Task: estimate the ML-r2SCAN+rVV10 result for C6H6CdCl2N4 (10-1) (No. 14) (from the bulk band edges).
Answer: ionization potential 6.8 eV

Task: estimate the ML-HSE06 result for MnReO4Br·2H2O (110) (No. 63) (from the bulk band edges).
Answer: ionization potential 7.1 eV

Q: What does ML-r2SCAN give for Na2LiBN2 (101) (No. 139) (from the bulk band edges)?
A: The ionization potential is 2.6 eV.

Task: estimate the ML-HSE06 result for the (11-20) surface of Th2N2S (P-3m1) (from the bulk band edges).
Answer: ionization potential 4.2 eV

Q: What does ML-HSE06 give for Zn2TeSe (10-1) (No. 8) (from the bulk band edges)?
A: The ionization potential is 5.8 eV.

Q: What does ML-HSE06 give for the (010) facet of MgB2O4 (magnesium metaborate) (No. 14) (from the bulk band edges)?
A: The ionization potential is 8.4 eV.

Task: estimate the ML-HSE06 result for SnHgF6 (11-20) (No. 148) (from the bulk band edges).
Answer: ionization potential 11.0 eV

Task: estimate the ML-HSE06 result for BeBa2Te3 (001) (No. 1) (from the bulk band edges).
Answer: ionization potential 4.5 eV

Task: estimate the ML-r2SCAN result for TiTa2HfO9 (110) (No. 15) (from the bulk band edges).
Answer: ionization potential 8.0 eV

Q: What does ML-r2SCAN+rVV10 give for the (001) surface of Rb2LiAsSe2S2 (C2/c) (from the bulk band edges)?
A: The ionization potential is 4.9 eV.

Q: What does ML-HSE06 give for the (11-2) surface of HfWO5 (P21/c) (from the bulk band edges)?
A: The ionization potential is 9.0 eV.

Task: estimate the ML-r2SCAN result for the (010) surface of Rb6Co2Se3S3 (Cmce) (from the bulk band edges).
Answer: ionization potential 3.1 eV

Q: What does ML-r2SCAN+rVV10 give for CsSi4Ag3Se10 (13-3) (No. 15) (from the bulk band edges)?
A: The ionization potential is 5.4 eV.

Task: estimate the ML-HSE06 result for MoY2O6 (110) (No. 121) (from the bulk band edges).
Answer: ionization potential 8.1 eV

Task: estimate the ML-HSE06 result for VHfBaO5 (111) (No. 15) (from the bulk band edges).
Answer: ionization potential 4.7 eV

Q: What does ML-r2SCAN give for the (102) surface of Li2EuGeS4 (I-42m) (from the bulk band edges)?
A: The ionization potential is 3.9 eV.

Task: estimate the ML-r2SCAN result for Ag2SrSiSe4 (001) (No. 40) (from the bulk band edges).
Answer: ionization potential 4.7 eV

Q: What does ML-HSE06 give for Mo5TlGdO17 (110) (No. 225) (from the bulk band edges)?
A: The ionization potential is 8.9 eV.

Q: What does ML-r2SCAN give for MgZnO2 (102) (No. 122) (from the bulk band edges)?
A: The ionization potential is 6.1 eV.

Task: estimate the ML-r2SCAN result for Cu2Ca4SrN4 (102) (No. 130) (from the bulk band edges).
Answer: ionization potential 2.5 eV

Q: What does ML-r2SCAN+rVV10 give for In2BaTe2O2 (111) (No. 66) (from the bulk band edges)?
A: The ionization potential is 5.3 eV.

Task: estimate the ML-HSE06 result for the (210) facet of BaSe (barium selenide) (No. 225) (from the bulk band edges).
Answer: ionization potential 4.9 eV

Task: estimate the ML-HSE06 result for the (10-1) surface of Sr5B4O10F2 (C2/c) (from the bulk band edges).
Answer: ionization potential 6.1 eV

Q: What does ML-r2SCAN+rVV10 give for the (112) surface of Ba3HfS5 (I4/mcm) (from the bulk band edges)?
A: The ionization potential is 3.5 eV.